These calculated values have been blurred a little, so none is exact

## rutile titanium(IV) oxide, diffusion of the Ga_Ti-Va_Ti complex, charge state -5
approximate HSE06 results
remark: The guest and the vacancy have formal charges of one sign, so they may repel, and be kept together only by the definition
migration barrier (within the (0 0 1) plane): 1.49 eV

## calcium difluoride (CaF2) [Fm-3m, cubic], defect pair of a fluorine self-interstitial and an oxygen atom occupying a fluorine lattice site
approximate HSE06 results
remark: O_F–F_i(+1) has rearranged away from the named sites
transition level above valence band (+1/0): 1.87 eV

## gallium mononitride (GaN), defect pair of a vacant gallium site and a sulfur atom occupying a nitrogen lattice site
approximate HSE06 results
remark: S_N–v_Ga can rearrange into a lower defect
transition level above valence band (-1/-2): 1.81 eV

## h-boron nitride, defect pair of a vacant nitrogen site and a carbon atom occupying a boron lattice site
approximate HSE06 results
remark: C_B–v_N can rearrange into a lower defect
transition level below conduction band (+2/+1): 4.62 eV

## hafnium(IV) silicate (HfSiO4) [I4_1/amd, tetragonal], defect pair of a phosphorus atom occupying a silicon lattice site and a nitrogen atom occupying an oxygen lattice site
approximate HSE06 results
remark: N_O–P_Si(+6) may not be converged; the host may rearrange around N_O–P_Si(+6); N_O(+5) may not be converged; the host may rearrange around N_O(+5)
binding energy (positive if they attract) (N_O(+5) + P_Si(+1) → N_O–P_Si(+6)): -1.45 eV

## o-hafnium dioxide [Pca2_1, orthorhombic], defect pair of a lanthanum atom occupying a hafnium lattice site and a carbon atom occupying an oxygen lattice site
approximate HSE06 results
remark: the host may rearrange around C_O–La_Hf(+5); C_O–La_Hf(+5) may not be converged
transition level above valence band (+5/+1): 2.7 eV

## beta-carborundum, defect pair of a hydrogen interstitial and a boron atom occupying a carbon lattice site
approximate HSE06 results
transition level above valence band (+1/0): 0.58 eV

## corundum (aluminium oxide), defect pair of a hafnium atom occupying an aluminum lattice site and a hafnium atom occupying an aluminum lattice site
approximate HSE06 results
binding energy (positive if they attract) (between neutral defects): 2.21 eV

## AlN [P63mc], Cr migration by the interstitial mechanism, wurtzite, charge 0
approximate HSE06 results
remark: At the highest saddle the closed shell isn't the lowest electronic state; If the spin changes on the way, to 4 unpaired electrons, the barrier in r2SCAN could be as low as 1.31 eV; If the spin changes on the way, to 4 unpaired electrons, the barrier in HSE06 could be as low as 1.23 eV; If the spin changes on the way, to 2 unpaired electrons, the barrier in r2SCAN in the smaller cell could be as low as 1.58 eV
migration barrier (within the (0 0 1) plane): 2.57 eV

## zinc monoxide (ZnO), defect pair of a chlorine atom occupying an oxygen lattice site and a silver atom occupying a zinc lattice site
approximate HSE06 results
binding energy (positive if they attract) (between neutral defects): 2.5 eV

## hexagonal lanthanum(III) oxide [P-3m1, trigonal], defect pair of a strontium atom occupying a lanthanum lattice site and a fluorine atom occupying an oxygen lattice site
approximate HSE06 results
binding energy (positive if they attract) (F_O(-1) + Sr_La(-1) → F_O–Sr_La(-2)): 0.14 eV

## β-trisilicon tetranitride, defect pair of a titanium atom occupying a silicon lattice site and silicon on the nitrogen site
approximate HSE06 results
transition level above valence band (+2/+1): 2.1 eV

## cuprite dicopper oxide, defect pair of a nitrogen atom occupying an oxygen lattice site and a magnesium atom occupying a copper lattice site
approximate HSE06 results
remark: Mg_Cu–N_O(0) has rearranged away from the named sites
binding energy (positive if they attract) (between neutral defects): 2.25 eV

## gallium monoarsenide (GaAs), defect pair of a copper atom occupying a gallium lattice site and a carbon atom occupying an arsenic lattice site
approximate HSE06 results
transition level above valence band (-2/-3): 1.06 eV

## diamond cubic Si [Fd-3m], As on Si's site next to Pt on Si's site
approximate HSE06 results
binding energy (positive if they attract) (As_Si(+1) + Pt_Si(0) → As_Si–Pt_Si(+1)): 0.67 eV

## bixbyite In2O3 [Ia-3], Mo on In's site next to Zn on In's site
approximate HSE06 results
transition level above valence band (+2/+1): 1.97 eV